Surrogate-model predictions

{"formula": "Ba2ZrO4 (001) on an AlInP2 (100) [zincblende (110)] substrate", "xc": "surrogate r2SCAN+rVV10", "interface separation energy [J m⁻²]": 0.83}
{"formula": "Y2Si2O7 (111)/Tl (0001) interface", "xc": "surrogate r2SCAN+rVV10", "remark": "this method failed a lab check: a work of adhesion's change between two substrates", "work of interfacial separation per unit area [J m⁻²]": 0.49}
{"formula": "Fm-3m ThN(100) on Pnna GeAsSe(001)", "xc": "surrogate r2SCAN+rVV10", "remark": "this method failed a lab check: work of separation", "interface separation energy [J m⁻²]": 1.58}
{"formula": "P63/mmc Ti2AlC(0001) on Pm-3m VIr3(111)", "xc": "surrogate r2SCAN+rVV10", "interface separation energy [J m⁻²]": 5.73}
{"formula": "Na (110) on a ZnRh2O4 (100) substrate", "xc": "surrogate r2SCAN+rVV10", "remark": "this method failed a lab check: work of separation", "interface separation energy [J m⁻²]": 2.87}
{"formula": "Fe2B (101) on a 1T'-MoTe2 (001) substrate", "xc": "surrogate r2SCAN+rVV10", "interface separation energy [J m⁻²]": 1.15}
{"formula": "BaMoO3 (100) on an YB2 (10-10) substrate", "xc": "surrogate r2SCAN+rVV10", "interface separation energy [J m⁻²]": 3.99}
{"formula": "IrSi (010) on a LaCd (111) substrate", "xc": "surrogate r2SCAN+rVV10", "interface separation energy [J m⁻²]": 3.23}